Estimated by a model fitted to DFT

P63/mmc AgAlO2 (11-20) on top of I-42d AgAlS2 (110) by surrogate r²SCAN+rVV10 => work of separation 1 J/m²
P63/mmc Hf (0001) on top of Pnma SrSnO3 (001) by surrogate r²SCAN+rVV10 (remark: this method failed a lab check: work of separation) => work of separation 4.6 J/m²
P63/mcm Ti5Si3 (10-10) on top of P6/mmm YB2 (10-11) by surrogate r²SCAN+rVV10 => work of separation 3.3 J/m²
P2/c ScNbO4 (110) on top of Pbca HfO2 (010) by surrogate r²SCAN+rVV10 => work of separation 1.9 J/m²
I41md TaAs (101) on top of Pnnm FeSe2 (010) by surrogate r²SCAN+rVV10 (remark: this method failed a lab check: work of separation) => work of separation 1.7 J/m²
Pnma Sr3SiO (010) on top of P21/c TaON (100) by surrogate r²SCAN+rVV10 => work of separation 2 J/m²
R-3m KLaO2 (0001) on top of F-43m BP (111)B by surrogate r²SCAN+rVV10 => work of separation 0.7 J/m²
Fd-3m LaMg2 (111) on top of R-3m AgScO2 (0001) by surrogate r²SCAN+rVV10 (remark: this method failed a lab check: work of separation) => work of separation 3.6 J/m²
Pa-3 RuTe2 (100) on top of P4mm BaTiO3 (100) by surrogate r²SCAN+rVV10 => work of separation 0.5 J/m²
Pm-3n Nb3Ge (100) on top of Fm-3m NaI (100) by surrogate r²SCAN+rVV10 (remark: this method failed a lab check: work of separation) => work of separation 0.6 J/m²
I-42m Cu2HgSiTe4 (110) on top of C2/m SrBi2O4 (100) by surrogate r²SCAN+rVV10 => work of separation 0.4 J/m²
Pnma Co2Si(001) on I4/mcm Mo5Si3(110) by surrogate r²SCAN+rVV10 => work of separation 4.2 J/m²
Pm-3m Pd3Sn(100) on Fddd Sc2Te3(001) by surrogate r²SCAN+rVV10 (remark: this method failed a lab check: work of separation) => work of separation 1.7 J/m²
Pm-3m MgAu (110) on top of Pbcn W2C (010) by surrogate r²SCAN+rVV10 => work of separation 3 J/m²
Fm-3m YH2 (111) on top of P-3m1 BaMg2As2 (0001) by surrogate r²SCAN+rVV10 (remark: this method failed a lab check: work of separation) => work of separation 0.8 J/m²
R-3m KErS2(0001) on P63/m Si3N4(0001) by surrogate r²SCAN+rVV10 => work of separation 0.9 J/m²